Machine-learning estimates, not calculations

Calculations on R-3m PtCoO2(01-12) on Pm-3n Nb3Au(111) with ML-predicted r2SCAN+rVV10 yield a work of separation of 3.6 J/m².
With ML-predicted r2SCAN+rVV10, we obtain for a film of potassium magnesium fluoride (100) on copper scandium oxide (112̄0) a work of separation of 1.07 J/m².
Calculations on the zinc(0001)/WC-terminated ζ-Fe2N-type ditungsten carbide (110) interface with ML-predicted r2SCAN+rVV10 (remark: this method has passed no lab check, and failed one on pairs that react) yield a work of separation of 2.68 J/m².
With ML-predicted r2SCAN+rVV10, we obtain for a film of RbLuO₂(101̄4) on RbHoSe₂(101̄4) a work of separation of 0.68 J/m².
Calculations on a film of strontium orthovanadate (011̄2) on lithium peroxide (112̄0) with ML-predicted r2SCAN+rVV10 yield a work of separation of 1.25 J/m².
With ML-predicted r2SCAN+rVV10, we obtain for I4/mcm Mo5Si3(110) on I4/mcm Co2B(101) a work of separation of 4.88 J/m².
With ML-predicted r2SCAN+rVV10, we obtain for a film of PtAl(110) on praseodymium dihydride (110) a work of separation of 2.37 J/m².
Calculations on P4/mmm FePd(001) on Fm-3m ThSe(100) with ML-predicted r2SCAN+rVV10 yield a work of separation of 2.68 J/m².
Calculations on I4/mmm In(101) on P63/mcm Sc5Ge3(0001) with ML-predicted r2SCAN+rVV10 yield a work of separation of 2 J/m².
Calculations on a film of hafnium(0001) on 6H silicon carbide (0001)B with ML-predicted r2SCAN+rVV10 (remark: this method failed a lab check: work of separation) yield a work of separation of 5.94 J/m².
With ML-predicted r2SCAN+rVV10, we obtain for a film of gallium antimonide (100) on zinc ferrite (100) a work of separation of 1.82 J/m².
Calculations on C2/m CoGe(100) on P4132 Ta3Al2C(100) with ML-predicted r2SCAN+rVV10 yield a work of separation of 3.52 J/m².
Calculations on P3121 IrGe4(0001) on P63/mmc Hf(0001) with ML-predicted r2SCAN+rVV10 yield a work of separation of 3.98 J/m².
With ML-predicted r2SCAN+rVV10, we obtain for a film of hexagonal gallium nitride (101̄0) on K₃OI(100) a work of separation of 1.67 J/m².
Calculations on a film of Pt₃Ge(112) on magnesium aluminate (110) with ML-predicted r2SCAN+rVV10 (remark: this method failed a lab check: work of separation) yield a work of separation of 1.28 J/m².
Calculations on a film of neodymium scandate (100) on sodium magnesium fluoride (010) with ML-predicted r2SCAN+rVV10 yield a work of separation of 1.05 J/m².
Calculations on a film of RbTmO₂(0001) on cubic cadmium sulfide (110) with ML-predicted r2SCAN+rVV10 yield a work of separation of 0.31 J/m².
Calculations on the CuZn(110)/B-terminated CuAl2-type ditungsten boride (001) interface with ML-predicted r2SCAN+rVV10 (remark: this method has passed no lab check, and failed one on pairs that react) yield a work of separation of 2.99 J/m².
Calculations on a film of cobalt monogermanide (100) on yttrium oxyfluoride (011̄2) with ML-predicted r2SCAN+rVV10 (remark: this method failed a lab check: work of separation) yield a work of separation of 0.85 J/m².
With ML-predicted r2SCAN+rVV10, we obtain for a film of cobalt aluminide (110) on SrIn₂P₂(0001) (remark: this method failed a lab check: work of separation) a work of separation of 2.26 J/m².
With ML-predicted r2SCAN+rVV10, we obtain for a film of silicon carbide (110) (F4̄3m) on scandium tantalate (110) a work of separation of 2.14 J/m².
Calculations on C2/m NbSb2(20-1) on I4/mmm Ba2PbO4(110) with ML-predicted r2SCAN+rVV10 (remark: this method failed a lab check: work of separation) yield a work of separation of 1.24 J/m².
With ML-predicted r2SCAN+rVV10, we obtain for the lithium(110)/trigonal boria-type boron oxide (011̄1) interface (remark: this method failed a lab check: a work of adhesion's change between two substrates) a work of separation of 1 J/m².
With ML-predicted r2SCAN+rVV10, we obtain for a film of tin(110) on Nb₃Au(110) a work of separation of 3.11 J/m².